* ruthenium aluminide (110)–magnesium tungstate (−111) interface: ML-r2SCAN+rVV10 (remark: this method failed a lab check) ideal work of separation (W_sep) 1.11 J/m2
* potassium (110)–Pb-terminated lead titanate (100) interface: ML-r2SCAN+rVV10 (remark: this method failed a lab check) ideal work of separation (W_sep) 0.48 J/m2
* thallium (0001)–sodium chloride (001) interface: ML-r2SCAN+rVV10 (remark: this method failed a lab check) ideal work of separation (W_sep) 0.26 J/m2
* cadmium (0001)–tantalum hemicarbide (0001) interface: ML-r2SCAN+rVV10 (remark: this method failed a lab check) ideal work of separation (W_sep) 2.85 J/m2
* Cu3Au(111) on V2O5(001) (shcherbinaite structure): ML-r2SCAN+rVV10 (remark: this method failed a lab check) ideal work of separation (W_sep) 0.89 J/m2
* tantalum (110)–YB-terminated yttrium diboride (11−21) interface: ML-r2SCAN+rVV10 (remark: this method failed a lab check) ideal work of separation (W_sep) 3.89 J/m2
* antimony (0001)–Zr-terminated calcium zirconate (010) interface: ML-r2SCAN+rVV10 (remark: this method failed a lab check) ideal work of separation (W_sep) 0.43 J/m2
* titanium nitride (001)–B-terminated ditantalum boride (001) interface: ML-r2SCAN+rVV10 (remark: this method failed a lab check) ideal work of separation (W_sep) 2.67 J/m2
* aluminum (001)–YB-terminated yttrium diboride (11−21) interface: ML-r2SCAN+rVV10 (remark: this method failed a lab check) ideal work of separation (W_sep) 2.44 J/m2
* rhodium (001)–tellurium dioxide (100) interface: ML-r2SCAN+rVV10 (remark: this method failed a lab check) ideal work of separation (W_sep) 1.36 J/m2
* titanium aluminide (101)–lanthanum gallate (120) interface: ML-r2SCAN+rVV10 (remark: this method failed a lab check) ideal work of separation (W_sep) 2.09 J/m2
* aluminum (111)–gallium phosphate (01−12) interface: ML-r2SCAN+rVV10 (remark: this method failed a lab check) ideal work of separation (W_sep) 0.99 J/m2